Learned estimates of DFT results for materials that may not exist:

With ML-r2SCAN meta-GGA, we obtain for SrPbZn2O2Se2 [P3m1] an effective mass of holes in the c direction of 3.8 m_e.

Calculations on Zn4In9Cu8Au27 [P1] with ML-r2SCAN meta-GGA yield an absorptive part of the interband relative permittivity at 1.25 eV of 35.5.

Calculations on Li3V4In2Fe3Ni [Pmma] with ML-r2SCAN meta-GGA yield a cohesive energy with SOC of 3.64 eV/atom.

With ML-r²SCAN + SOC, we obtain for Cu5SnO4(BO3)2 [P21/c] a conduction-band spin splitting of 0.0 meV.